Estimated by a model fitted to DFT

Compound; Method; Remark; Work per unit area to separate the interface into two free surfaces [J/m²]
cubic LaPb₃ (100)/layered LiNbO₂ (0001); estimated r2SCAN+rVV10; this method failed a lab check: work of separation; 0.8
tetragonal Nb₄O₅ (100)/cubic LaH₂ (110); estimated r2SCAN+rVV10; -; 2.5
hexagonal AlN (101̄0)/α-GaF₃ (011̄2); estimated r2SCAN+rVV10; -; 1.6
Pbcn Rh2S3(100) on Pm-3m BaSnO3(110); estimated r2SCAN+rVV10; -; 1.3
ζ-Fe2N-type W₂C (010)/face-centered cubic Pd (110); estimated r2SCAN+rVV10; -; 4.6
hexagonal C (0001)/monoclinic BiVO₄ (111̄); estimated r2SCAN+rVV10; this method failed a lab check: work of separation; 0.3
fcc Cu (110)/hexagonal Ti (0001); estimated r2SCAN+rVV10; -; 4.1
cubic PtAl (100)/tetragonal HfSiS (001); estimated r2SCAN+rVV10; -; 1.2
Pm-3m Ba3SnO(100) on Fd-3m NdPt2(100); estimated r2SCAN+rVV10; -; 2.4
cubic LaPb₃ (110)/SiO₂ (100) (P4₁2₁2); estimated r2SCAN+rVV10; this method failed a lab check: work of separation; 2.5
cubic TmAu (110)/tetragonal InGaAs₂ (112) [zincblende (110)]; estimated r2SCAN+rVV10; this method failed a lab check: work of separation; 1.8
orthorhombic TiSi (210)/rhombohedral UO₂F₂ (0001); estimated r2SCAN+rVV10; this method failed a lab check: work of separation; 1